# Properties predicted by machine learning for possibly hypothetical materials (not calculations)

With ML-r²SCAN with HSE06 band edges, we obtain for the point defect H_i in rubidium lead telluride Rb2Pb2Te3 in Pnma (remark: further charges may be stable) a transition level above valence band (+1/0) of 0.8 eV.
Calculations on a Ca2N contact to Si(110) with ML-r²SCAN with HSE06 band edges (remark: this method failed a lab check) yield an electron barrier of 0.6 eV.
Calculations on C13H14BClN4O4 in P-1 with ML-r2SCAN yield an electronic permittivity by r2SCAN of 2.9.
Calculations on MgBr2(0001) on an AgIn5Se8(001) substrate with ML-r²SCAN+rVV10 with HSE06 band edges yield a valence offset (film less substrate) of -2.1 eV.
Calculations on Cd3Sb2P4 in P-3m1 with ML-r²SCAN+rVV10 yield an estimated band gap of 0.0 eV.
Calculations on the (001) surface plane of intermetallic Nb3Al7 in C2/m with ML-RPBE yield an adsorption energy of OH by RPBE of -0.8 eV.
With ML-r2SCAN, we obtain for the (101) surface of NaNp5S8 in I-4 an ionization potential of 4.0 eV.
With ML-r²SCAN+rVV10 with HSE06 band edges, we obtain for AlF3(0001) on a RbSmS2(10-14) substrate (remark: 4f levels left out) a valence offset (film less substrate) of -6.1 eV.
With ML-r²SCAN+rVV10, we obtain for Ti3AlC(100)/KNdS2(10-14) (remark: this method failed a lab check) a work of separation of 1.3 J/m².
Calculations on the ZnS1−xSex (x = 0.8125)–Al0.75Ga0.25As0.6875Sb0.3125 heterointerface on a (001) GaAs substrate with ML-HSE06+SOC (remark: this method failed a lab check) yield an electron barrier from the first layer into the second of 0.2 eV.
Calculations on Ti2Pd3 on 6H-SiC(000-1) with ML-r2SCAN yield an interface energy of 1.5 J/m².
With ML-r2SCAN, we obtain for a Pd2B contact to InP(001) an interface energy of 0.5 J/m².